a Ni3Sb/Si (111) Schottky contact was studied in ML-r2SCAN with HSE06 band edges (remark: this method failed a lab check), where its n-SBH equals 0.5 eV.

Within ML-r2SCAN with HSE06 band edges, ScPt on N-terminated diamond(001) (remark: this method failed a lab check) is found to have an n-SBH of 3.6 eV.

Within ML-r2SCAN with HSE06 band edges, a Ni3Sb/Ge (110) Schottky contact (remark: this method failed a lab check) is found to have an n-SBH of 0.6 eV.

a Ni3Ge/CdZnTe2 (001) Schottky contact was studied in ML-r2SCAN with HSE06 band edges (remark: this method failed a lab check), where its n-SBH equals 0.8 eV.

Within ML-r2SCAN with HSE06 band edges, a CuAl/ZnS (001) Schottky contact (remark: this method failed a lab check) is found to have an n-SBH of 1.1 eV.

Within ML-r2SCAN with HSE06 band edges, a ZrOs/BAs (001) Schottky contact (remark: this method failed a lab check) is found to have an n-SBH of 1.1 eV.

Within ML-r2SCAN with HSE06 band edges, a Zr2Ni/ZnO (10-10) Schottky contact (remark: this method failed a lab check) is found to have an n-SBH of -0.3 eV.

a Hf2Au/AlGaN2 (000-1) Schottky contact was studied in ML-r2SCAN with HSE06 band edges (remark: this method failed a lab check), where its n-SBH equals 1.3 eV.

Within ML-r2SCAN with HSE06 band edges, Pt3Zn on Si(001), with segregated Zn (remark: this method failed a lab check) is found to have an n-SBH of 0.7 eV.

Within ML-r2SCAN with HSE06 band edges, a NbCr2/F-terminated diamond (100) Schottky contact (remark: this method failed a lab check) is found to have an n-SBH of 0.8 eV.

a Sc2Sb/4H-SiC (0001) Schottky contact was studied in ML-r2SCAN with HSE06 band edges (remark: this method failed a lab check), where its n-SBH equals 1.1 eV.

Within ML-r2SCAN with HSE06 band edges, a SrSi/AlGaN2 (10-10) Schottky contact (remark: this method failed a lab check) is found to have an n-SBH of 1.6 eV.

a Zr3Ga2/Cd2SeTe (110) Schottky contact was studied in ML-r2SCAN with HSE06 band edges (remark: this method failed a lab check), where its n-SBH equals -0.3 eV.

Within ML-r2SCAN with HSE06 band edges, a TaRh3/InGaAs2 (110) Schottky contact (remark: this method failed a lab check) is found to have an n-SBH of 0.0 eV.

PdBi2 on Si(111), with segregated La was studied in ML-r2SCAN with HSE06 band edges (remark: this method failed a lab check), where its n-SBH equals 0.5 eV.

a TiPt8/AlGaN2 (0001) Schottky contact was studied in ML-r2SCAN with HSE06 band edges (remark: this method failed a lab check), where its n-SBH equals 2.5 eV.